Surrogate-model predictions

compound, functional, remark, work of separation [J/m2]
Pm-3m CsHgF3(100) on I4/mmm CaO2(001), ML-estimated r2SCAN+rVV10, -, 0.97
hexagonal Zr (10-10)/hexagonal LiPd (0001), ML-estimated r2SCAN+rVV10, -, 3.92
P21/c TaON(100) on Pna21 CdP2(010), ML-estimated r2SCAN+rVV10, -, 0.67
Cmcm Nb2B3(111) on P63/mmc C(0001), ML-estimated r2SCAN+rVV10, -, 0.55
cubic TiRu (100)/cubic RbCl (100), ML-estimated r2SCAN+rVV10, this method failed a lab check: work of separation, 0.54
C40 NbGe2 (10-10)/zinc-blende ZnTe (110), ML-estimated r2SCAN+rVV10, this method failed a lab check: work of separation, 1.05
tetragonal V5Si3 (110)/cubic TmAu (100), ML-estimated r2SCAN+rVV10, -, 3.35
orthorhombic V3B4 (001)/orthorhombic Ba2ZnAs2 (010), ML-estimated r2SCAN+rVV10, this method failed a lab check: work of separation, 1.42
rhombohedral Zr3O (0001)/rhombohedral ZnSnF6 (01-12), ML-estimated r2SCAN+rVV10, this method failed a lab check: work of separation, 3.97
Rh (111)–TaN (10−10) (tungsten carbide structure) interface, ML-estimated r2SCAN+rVV10, "this method has passed no lab check, and failed one on pairs that react", 2.84
monoclinic Cu2SiSe3 (010)/rhombohedral KPrO2 (10-14), ML-estimated r2SCAN+rVV10, -, 0.75
Pm-3m NdZn(111) on Cmc21 Ag5SbS4(010), ML-estimated r2SCAN+rVV10, this method failed a lab check: work of separation, 2.41